Within ML-r2SCAN+rVV10, KIn5S6 (P21/m) is found to have a formation enthalpy with spin-orbit coupling of -0.84 eV per atom.
Within ML-r2SCAN meta-GGA, GaPt2Zr3 (P4/mmm) is found to have a formation enthalpy with spin-orbit coupling of -0.86 eV per atom.